Throughout this document, values are a machine-learned model's estimates of what the named functional would produce, not calculations or measurements. Some random noise has been added.

The predicted neutral binding energy (referenced to the two isolated neutral defects, positive if pairing is favoured) for a single Ca atom replacing Zr adjacent to an empty O lattice site in ZrSiO4 (I41/amd), using ML-HSE06, is about 6.8 eV.
Question: For an extra N atom between lattice sites at the interface that Ge(001) forms with amorphous AlLaO3 (remark: an idealized interface; a learned potential made the glass), what is the interface segregation energy (lowest-energy interface site minus semiconductor bulk site) in ML-r2SCAN? Answer: about -2.4 eV.
Property: interstitial detachment energy (cost of moving the added interstitial far from the cluster, all species neutral); system: the defect in silicon made by adding H at an interstitial site to the vacancy-dopant cluster GeV; ML-HSE06 value: 2.3 eV.
The relaxed work of separation obtained with ML-r2SCAN for the Sn(100)/SrO(110) (rock salt structure) boundary decorated with 1 ML of S (remark: not checked against measurements) is 0.97 J/m².
The ML-HSE06 prediction for the pair binding energy (energy of the isolated neutral defects minus that of the neutral pair) of one Co atom in an interstitial position paired with La on the Ge sublattice at nearest-neighbour distance in Ge is 1.73 eV.
[ML-HSE06] The cumulative binding energy for a dopant-vacancy complex of composition BiGe2V in silicon (remark: all defects neutral) is 3.12 eV.
In this work, the defect-defect binding energy for a single Ga atom replacing Hf immediately neighbouring Y occupying one Hf site in HfZrO4 (Pc) (remark: all defects neutral) at the ML-HSE06 level is 0.6 eV.
Entry for an added Zn atom on top of the layer as a nearest neighbour of one S atom in place of a host Mo atom in monolayer MoTe2: ML-HSE06 neutral-pair binding energy (positive when the pair is more stable than its separate neutral parts) = about 1.8 eV.
For zinc-blende GaAs with C occupying one As site sitting right next to the Cl interstitial, the binding energy (separated minus paired, all defects neutral) at the ML-HSE06 level of theory is about 1.3 eV.
When the O vacancy directly beside the Sn_Zn substitutional defect in ZnO is treated with ML-HSE06, the pair binding energy (energy of the isolated neutral defects minus that of the neutral pair) is 1.4 eV.
The table lists the ML-r2SCAN segregation energy (final minus initial energy as the dopant leaves the semiconductor interior for the best interface site) for the ErSi/SiGe(001) interface with Zn substituting for Si (remark: an idealized interface) as -1.6 eV.
[ML-r2SCAN+rVV10] The relaxed separation work for Bi(0001) bonded to MnP-type NiSi(011) with Cl at an areal density of 6.8 nm^-2 in between (remark: this method has passed no lab check, and failed one on pairs that react) is 0.5 J/m².
Using ML-r2SCAN+rVV10, we find that the relaxed separation work (lower of the values for leaving the impurity on the film or on the substrate) for Cu(111)/Nb2C(01-11) (anti-CdI2 structure) with an amount of Mn equivalent to 0.42 ML between film and substrate (remark: this method has passed no lab check, and failed one on pairs that react) is 3.92 J/m2.
In ML-r2SCAN, the bulk-to-interface segregation energy associated with substitutional As on the Si site at the plane of contact between amorphous La0.8Si0.2O1.6 and Si(001) (remark: an idealized interface; a learned potential made the glass) is about -0.46 eV.
